compound & symmetry & functional & DOS(E$_F$) [per eV per atom] \\
\hline
PtCr$_3$Ti$_3$SiSb & P$\bar{6}$ & ML-r2SCAN & 0.53 \\
rhenium boride (ReB) & P$\bar{3}$m1 & ML-r2SCAN & 0.33 \\
intermetallic Hf$_6$CuZn & P$\bar{6}$ & ML-r2SCAN & 0.9 \\
La$_2$GeAs & Cmcm & ML-r2SCAN & 0.45 \\